Surrogate-model predictions for known or invented materials:

With ML-DFT (r2SCAN), we obtain for Pt2AuAl4 (C2/m) a color coordinate L* of 79.1.
With ML-DFT (r2SCAN), we obtain for Ba2Pd7ZnP3 (I-4m2) a color coordinate L* of 75.0.
With ML-DFT (r2SCAN), we obtain for YSn3Zn2 (P6/mmm) a color coordinate L* of 87.2.
Calculations on Ga2Al3 (P4/mbm) with ML-DFT (r2SCAN) yield a color coordinate L* of 96.6.
With ML-DFT (r2SCAN), we obtain for Zr2GaSi3 (P4/mbm) a color coordinate L* of 76.5.
Calculations on Sr2Ag3AlSi4 (P-4m2) with ML-DFT (r2SCAN) yield a color coordinate L* of 72.1.
With ML-DFT (r2SCAN), we obtain for AlNb5Ru10B4 (P4/m) a color coordinate L* of 79.8.
With ML-DFT (r2SCAN), we obtain for Ti2Ni3Sr2 (R-3m) a color coordinate L* of 73.6.
Calculations on Sr2Pt4Zn3In (P-4m2) with ML-DFT (r2SCAN) yield a color coordinate L* of 82.5.
Calculations on CuAuSc4 (P6/mmm) with ML-DFT (r2SCAN) yield a color coordinate L* of 77.4.
Calculations on Ca5Ge2In (I4/mcm) with ML-DFT (r2SCAN) yield a color coordinate L* of 75.2.
With ML-DFT (r2SCAN), we obtain for CaSr2Pd9 (P4/mmm) a color coordinate L* of 74.8.
Calculations on Ag2CuAsTe4 (I-42m) with ML-r²SCAN+rVV10 yield a color coordinate L* of 62.6.
With ML-DFT (r2SCAN), we obtain for Ca3Al3GaSn4Pd (C2/m) a color coordinate L* of 80.4.
With ML-DFT (r2SCAN), we obtain for Y2MnAg (P4/mmm) a color coordinate L* of 73.1.
With ML-DFT (r2SCAN), we obtain for Sc2Cu2AgSnGe4Sb2 (P3m1) a color coordinate L* of 82.5.
With ML-DFT (r2SCAN), we obtain for TiNi6Nb5 (Immm) a color coordinate L* of 79.8.
Calculations on ScNi2Ge (P63/mmc) with ML-DFT (r2SCAN) yield a color coordinate L* of 71.8.
With ML-DFT (r2SCAN), we obtain for CaHfCu4Au2 (P-6m2) a color coordinate L* of 76.6.
With ML-DFT (r2SCAN), we obtain for NbV8Zn2Cr4Au2 (P4/mmm) a color coordinate L* of 80.1.
With ML-DFT (r2SCAN), we obtain for TiV3Mo4 (P4/mmm) a color coordinate L* of 81.5.
With ML-DFT (r2SCAN), we obtain for Nb4In2BiMoO12 (P1) a color coordinate L* of 58.2.
Calculations on BaBi12Rh2Au9 (R3m) with ML-r²SCAN+rVV10 yield a color coordinate L* of 83.4.
Calculations on Sc3Ir (Pnma) with ML-DFT (r2SCAN) yield a color coordinate L* of 75.0.